Wherever a method is named below, the value is a machine-learned estimate of what it would give, not a calculation or measurement. Some random noise has been added.

In surrogate r2SCAN, the interface segregation energy associated with the ScP/Si(001) interface with substitutional Zn (remark: an idealized interface) is -2.1 eV.
Q: What is the surrogate r2SCAN interface segregation energy (referenced to the dopant inside the semiconductor, negative if the best interface site attracts it) for substitutional As where Ag (fcc) meets Ge(110) (remark: an idealized interface)? A: about -1.2 eV.
Modelling the MgPd (relaxed from COD 1538006)/Si(111) heterointerface hosting one Ni atom in an interstitial position (remark: an idealized interface) with surrogate r2SCAN, one finds that the solute segregation energy (energy with the dopant at its preferred interface site less that with it in the semiconductor) is -1.1 eV.
Result for amorphous Ta0.8Zr0.2O2.4 on SiGe3(001) with an extra Pd atom between lattice sites at the interface (remark: an idealized interface; a learned potential made the glass), surrogate r2SCAN level, interfacial dopant segregation energy: about -0.39 eV.
